Neural-network predictions for materials that may not exist (not calculations)

Calculations on the NaTa<sub>0.25</sub>Sb<sub>0.75</sub>O<sub>3</sub>–Ba<sub>0.5</sub>Sr<sub>0.5</sub>TiO<sub>3</sub> heterointerface, strained to Sr<sub>0.5</sub>Pb<sub>0.5</sub>HfO<sub>3</sub> (001) with an ML model of a dielectric-dependent hybrid+SOC (remark: this method failed a lab check) yield an E<sub>v</sub>(NaTa<sub>0.25</sub>Sb<sub>0.75</sub>O<sub>3</sub>) - E<sub>v</sub>(Ba<sub>0.5</sub>Sr<sub>0.5</sub>TiO<sub>3</sub>) of -0.68 eV.
With ML-hybrid DFT (HSE06), we obtain for orthorhombic TaMg<sub>2</sub>N<sub>3</sub> [Cmc2<sub>1</sub>] an ε<sub>inf</sub> of 4.67.
With ML-r2SCAN+U, we obtain for orthorhombic Al<sub>2</sub>GeO<sub>4</sub> [Cmce] a ΔE<sub>f</sub> of -2.66 eV per atom.
Calculations on amorphous Ge<sub>48</sub>Se<sub>33</sub>Si<sub>19</sub> with ML-r2SCAN with HSE06's shift (remark: a learned potential made the glass; this method failed a lab check) yield a predicted optical band gap E<sub>g</sub> from the Tauc plot of 0.83 eV.
With ML-r2SCAN+rVV10, we obtain for the (10-12) surface plane of hexagonal ordered Cd<sub>0.0625</sub>Zn<sub>0.9375</sub> [P-6m2] an E<sub>surf</sub> of 0.92 J/m².
With ML-r2SCAN with HSE06 band edges, we obtain for a cobalt-for-zinc substitution in rhombohedral AlZnAsSe [R3m] (remark: further charges may be stable) an acceptor ionization energy (1-/0) of 1.75 eV.
Calculations on cubic ordered Sr<sub>0.75</sub>Ca<sub>0.25</sub>O [Pm-3m] with ML-DFT (r2SCAN) yield a static dielectric constant ε<sub>0</sub> of 31.1.
Calculations on B on Si's site in HfSiO4 [I41/amd] with ML-hybrid DFT (HSE06) (remark: further charges may be stable) yield a transition level ε(0/1+) measured from the VBM of 0.50 eV.
With ML-r2SCAN+rVV10, we obtain for orthorhombic GaZnNOF<sub>6</sub> [Pnma] a bulk modulus B of 51.3 GPa.
Calculations on 1L ZrS<sub>3</sub> in contact with Tl(10-10) with ML-r2SCAN+rVV10 with HSE06 band edges (remark: this method failed a lab check) yield a Schottky barrier to the conduction band of 0.05 eV.
Calculations on the Hf<sub>2</sub>Si/BeTe(001) metal-semiconductor junction with ML-r2SCAN with HSE06 band edges (remark: this method failed a lab check) yield a Schottky barrier to the conduction band of 1.65 eV.
Calculations on cubic InFe<sub>6</sub>V<sub>5</sub> [Im-3m] with ML-DFT (r2SCAN) yield a predicted VBM–CBM gap of 0.00 eV.